Estimated by a model fitted to DFT

{"formula": "P-1 HfZrO4(001) [baddeleyite (001)] on Fm-3m Rb2TeCl6(100)", "xc": "surrogate r2SCAN+rVV10", "work of separation W_sep [J/m²]": 0.4}
{"formula": "Fe2B(101) [I4/mcm] with a MnPt(001) [P4/mmm] overlayer", "xc": "surrogate r2SCAN+rVV10", "work of separation W_sep [J/m²]": 3.7}
{"formula": "TlErS2(0001) [R-3m] with a PaAs(100) [Fm-3m] overlayer", "xc": "surrogate r2SCAN+rVV10", "remark": "this method failed a lab check: work of separation", "work of separation W_sep [J/m²]": 0.5}
{"formula": "PrOCl(001) [P4/nmm] with a PbF2(110) [Fm-3m] overlayer", "xc": "surrogate r2SCAN+rVV10", "work of separation W_sep [J/m²]": 0.4}
{"formula": "HgIn(11-20) [R-3m] with a Nb3Au(100) [Pm-3n] overlayer", "xc": "surrogate r2SCAN+rVV10", "work of separation W_sep [J/m²]": 2.6}
{"formula": "Ru(0001)/AlPO4(10−12) (berlinite type) interface", "xc": "surrogate r2SCAN+rVV10", "remark": "this method failed a lab check: a work of adhesion's change between two substrates", "work of separation W_sep [J/m²]": 1}
{"formula": "W(100) [Pm-3n] with a Nb3Pt(100) [Pm-3n] overlayer", "xc": "surrogate r2SCAN+rVV10", "work of separation W_sep [J/m²]": 6.7}
{"formula": "FeAl3Si2(001) [Pbcn] with a ScSb(100) [Fm-3m] overlayer", "xc": "surrogate r2SCAN+rVV10", "work of separation W_sep [J/m²]": 1.8}
{"formula": "GdTaO4(001) [P2/c] with a LaZn5(10-10) [P6/mmm] overlayer", "xc": "surrogate r2SCAN+rVV10", "remark": "this method failed a lab check: work of separation", "work of separation W_sep [J/m²]": 1.5}
{"formula": "CuCl(110) [F-43m] with a Rb2PtC2(10-10) [P-3m1] overlayer", "xc": "surrogate r2SCAN+rVV10", "work of separation W_sep [J/m²]": 0.5}
{"formula": "Bi(0001)/MoN(10−11) (δ-MoN type) interface", "xc": "surrogate r2SCAN+rVV10", "remark": "this method has passed no lab check, and failed one on pairs that react", "work of separation W_sep [J/m²]": 1.4}
{"formula": "FePt(001) [P4/mmm] with a Hf5Ge3(10-10) [P6_3/mcm] overlayer", "xc": "surrogate r2SCAN+rVV10", "work of separation W_sep [J/m²]": 4.8}
{"formula": "CsCl(110) [Pm-3m] with a CsPbBr3(010) [Pnma] overlayer", "xc": "surrogate r2SCAN+rVV10", "work of separation W_sep [J/m²]": 0.3}
{"formula": "Ir(001)/VSi-terminated V3Si(001) (A15 type) interface", "xc": "surrogate r2SCAN+rVV10", "remark": "this method has passed no lab check, and failed one on pairs that react", "work of separation W_sep [J/m²]": 6.1}
{"formula": "ScB2(10-11) [P6/mmm] with a PtSn2(111) [Fm-3m] overlayer", "xc": "surrogate r2SCAN+rVV10", "work of separation W_sep [J/m²]": 1.7}
{"formula": "R-3m CaCN2(01-12) on P4/nmm PrOI(001)", "xc": "surrogate r2SCAN+rVV10", "work of separation W_sep [J/m²]": 0.2}